* potassium scandium tungstate (space group P1̄): ML-HSE06 predicted band gap 5.05 eV
* LiAlSiTe₄ (space group Pm): ML-HSE06 predicted band gap 1.19 eV
* Nb12PtAuC8 (space group C2/m): ML-HSE06 predicted band gap 0.00 eV
* Rb₂AgAuCl₆ (space group I4/mmm): ML-HSE06 predicted band gap 0.92 eV
* Cr₈SiF₆ (space group P1): ML-HSE06 predicted band gap 0.72 eV
* K2Cd(SeCN)4·2H2O (space group C2/c): ML-HSE06 predicted band gap 4.17 eV
* VSb₂O₄ (space group P4₂/mbc): ML-HSE06 predicted band gap 0.99 eV
* Mg₄Cu₃P₂O₁₂ (space group P1̄): ML-HSE06 predicted band gap 3.84 eV
* YGe₃N₃ (space group P3̄1m): ML-DD-RSH-CAM predicted band gap 1.22 eV
* Bi₂Sn₄Te₇ (space group R3̄m): ML-HSE06 predicted band gap 0.33 eV
* LaBi₂O₄Cl (space group P4/mmm): ML-HSE06 predicted band gap 2.22 eV
* CsEuSrBr₆ (space group P312): ML-HSE06 predicted band gap 1.84 eV